Please note that all values here are machine-learned estimates of the indicated method's results, not actual calculations or measurements. Some random noise has been added.

In the ML-estimated HSE06 hybrid DFT description of a vacancy of In next to Ag on Ga's site in CuAu-I ordered InGaAs2 (P-4m2, an ordered alloy), the binding energy Eb (neutral pair from neutral constituents, positive if bound) is about 0.20 eV.
With the ML-estimated HSE06 hybrid DFT functional, the binding energy (positive if they attract) (between neutral defects) for a vacancy of Be next to F on O's site in wurtzite BeO (P63mc) works out to 7.3 eV.
Note on a vacancy of O next to Zn on Si's site in HfSiO4 (I41/amd): complex binding energy (neutral pair from neutral constituents, positive if bound) with ML-estimated HSE06 hybrid DFT is about 6.6 eV.
The ML-estimated HSE06 hybrid DFT result for the pair binding energy (neutral pair from neutral constituents, positive means attraction) of As on N's site next to interstitial Ta in beta-Si3N4 (P63/m) is about 0.5 eV.
Note on a fluorine–hydrogen defect pair (F_O–Hᵢ) in o-hafnium(IV) oxide (Pca2₁): E_b (positive means attraction) for neutral pair from neutral constituents with ML-estimated HSE06 hybrid DFT is 0.45 eV.
Method: ML-estimated HSE06 hybrid DFT; property: binding energy for neutral pair from neutral constituents (positive = bound); structure: C on Si's site next to Ru on Hf's site in HfSiO4 (I41/amd); value: about 1.03 eV.
For Br on F's site next to interstitial Mo in CaF2 (Fm-3m), the binding energy (positive if they attract) (between neutral defects) expected from ML-estimated HSE06 hybrid DFT is -0.1 eV.
Q: What is the ML-estimated HSE06 hybrid DFT association energy (> 0 is attractive) for neutral pair from neutral constituents for interstitial Al next to interstitial Ru in Cu2O (Pn-3m)? A: 2.9 eV.
ML-estimated HSE06 hybrid DFT puts the binding energy Eb (neutral pair from neutral constituents, positive if bound) for a V(C)-Cu(i) pair in 4H-silicon carbide (P63mc) at about 3.4 eV.
For a system consisting of a complex of an Al vacancy and an As atom occupying an Al lattice site in alpha-Al₂O₃ (R-3c, no. 167), the ML-estimated HSE06 hybrid DFT binding energy (positive if they attract) (between neutral defects) is 7.01 eV.
Applied to S on O's site next to interstitial Fe in alpha-SnO (P4/nmm), ML-estimated HSE06 hybrid DFT gives the E_bind (positive means attraction) for neutral defects as -0.20 eV.
With the ML-estimated HSE06 hybrid DFT functional, the association energy (neutral pair from neutral constituents, isolated defects minus complex) for Cd on Si's site next to Te on N's site in beta-Si3N4 (P63/m) works out to 6.3 eV.
The ML-estimated HSE06 hybrid DFT prediction for the E_b (energy cost of separating the pair) for neutral pair from neutral constituents of calcium replacing yttrium adjacent to a boron interstitial in cubic Y2O3 is about 5.32 eV.
